Estimated by a model fitted to DFT

Task: estimate the ML-HSE06 result for the nearest-neighbour pair of substitutional Si on the O site and the Sc-on-Ge substitution in quartz-type GeO2.
Answer: binding energy for Sc_Ge(-1) + Si_O(0) → Sc_Ge–Si_O(-1) 0.29 eV

Q: What does ML-predicted HSE06 give for the oxygen vacancy beside manganese in place of one titanium atom in tetragonal SrTiO3?
A: The binding energy (positive if they attract) (Mn_Ti(+2) + v_O(+2) → Mn_Ti–v_O(+4)) is 0 eV.

Q: What does estimated HSE06 give for a complex of an extra, interstitial Be atom and a N_i interstitial in monoclinic HfO2 (P21/c)?
A: The pair binding energy at total charge -3 is 0.63 eV.

Task: estimate the ML-predicted r2SCAN result for I substituting Zr and migrating via a Zr vacancy in ZrN (Fm-3m) (rock-salt).
Answer: migration barrier 3.42 eV